Machine-learning estimates for known or invented materials (not first-principles results):

[ML-r²SCAN+rVV10 with HSE06 band edges] magnesium cyanamide (011̄2) [R3̄m]/bismuth tantalate (110) [Pnna]: valence offset (film less substrate) = 1.3 eV
[ML-r²SCAN+U] cubic Fe₅Mg₄O₃₀Sr₆V₅ (Fm3̄m): bulk modulus = 151 GPa
[ML-DFT-r2SCAN] trigonal Ga₄Lu₂O₁₂Zn₃ (P3̄1m), (112̄1) slab: adsorption energy of F by r2SCAN = 0.2 eV
[ML-DFT-HSE06] Cu2InAlTe4 (I-4), Mg on Cu's site (remark: further charges may be stable): transition level above valence band (+1/0) = 1.5 eV
[ML-DFT-r2SCAN] Hf2VO6 (P42/mnm), (110) surface: ionization potential = 5.4 eV
[ML-DFT-HSE06] monoclinic AuBa₃LaSe₁₁Ti₃ (P2₁): electronic permittivity = 7.8
[ML-r²SCAN with HSE06's shift] a-Si₀.₄₁Zr₀.₃₆B₀.₂₃O₁.₈₉ (remark: a learned potential made the glass; this method failed a lab check): estimated Tauc gap = 5.7 eV
[ML-RPBE] monoclinic As₂SY₆ (C2/m), (310) slab: adsorption energy of N by RPBE = -3.3 eV
[ML-r²SCAN with HSE06's shift] a-Ge₀.₅₈Ti₀.₄₂O₂ (remark: a learned potential made the glass; this method failed a lab check): estimated Tauc gap = 4.6 eV
[ML-DFT-PBEsol] orthorhombic CoGaGe₃Ni₃ (Imma): bulk modulus = 164 GPa
[ML-DFT-HSE06] orthorhombic MoNbO₄ (Cmmm): electronic permittivity = 6.5
[ML-r²SCAN+U] Ti5I4N6O35 (Pccn): mean electron mass = 4 electron masses
[ML-r²SCAN+rVV10] iridium(111) on top of Sn-terminated calcium stannate (010) (remark: this method failed a lab check): work of separation = 2.2 J/m²
[ML-r²SCAN+rVV10] tetragonal AsGaMnTe (P4̄2₁m), temperature: 300: mean lattice thermal conductivity with one isotope of each element at 300 K by the Boltzmann equation in r2SCAN = 11 W/(m K)
[ML-DFT-r2SCAN] hexagonal Ga₂Te₃ (P6₁): electronic permittivity by r2SCAN = 9
[ML-DFT-r2SCAN] titanium trialuminide/germanium(111): interface energy = 1.0 J/m²
[ML-r²SCAN+rVV10] orthorhombic MnNi₂P (Pnma): bulk modulus = 177 GPa
[ML-DFT-r2SCAN] trigonal BaCaSi₂Zn₂ (P3̄m1): plasma frequency = 1.7 eV
[ML-DFT-r2SCAN] monoclinic InK₃S₃ (C2/m), (001) slab: ionization potential = 4.5 eV
[ML-DFT-r2SCAN] orthorhombic GaNSc₃ (Cmcm): shear modulus = 80 GPa
[ML-DFT-r2SCAN] tetragonal AsScTi (P4/nmm), (001) slab: work function = 2.5 eV
[ML-r²SCAN with HSE06 band edges] orthorhombic CaMgSi (Pnma), V_Mg (remark: further charges may be stable): transition level above valence band (0/-1) = 0.0 eV
[ML-r²SCAN with hybrid band edges] amorphous Sc0.8Ho0.2O1.09N0.27 on 4H-SiC (remark: a learned potential made the glass; this method failed a lab check; 4f levels left out): electron barrier = 0.2 eV
[ML-r²SCAN+rVV10] monolayer MoS2 on Rh(110): unrelaxed work of separation = 1.9 J/m²
[ML-r²SCAN+rVV10 with HSE06 band edges] SrSn(001) [Cmcm]/Ba₂ZrS₄(001) [I4/mmm] contact (remark: this method failed a lab check): electron barrier = -0.6 eV
[ML-evGW0] monoclinic CeK₃La₂Se₆ (C2/m): estimated band gap = 3.0 eV
[ML-DFT-r2SCAN] Os impurity in Ni at T = 700 K: free energy of segregation to grain boundaries = -0.2 eV
[ML-r²SCAN+rVV10] Na(110) on YF3(001) (β-YF3 structure) (remark: this method failed a lab check): work of separation = 0.6 J/m²
[ML-DFT-r2SCAN] trigonal GaGeRu₂ (P3̄1c): plasma frequency = 6.2 eV
[ML-r²SCAN+rVV10] a-Zn₀.₇₄Sn₀.₁₈Mg₀.₀₈O₁.₁₈ (remark: a learned potential made the glass): Young's modulus = 104 GPa
[ML-DFT-r2SCAN] rhombohedral Ge₃PSb₃ (R3̄): bulk modulus = 34 GPa
[ML-r²SCAN+rVV10] gold(111) on top of lanthanum oxyorthosilicate (1̄01) (remark: this method failed a lab check): work of separation = 0.7 J/m²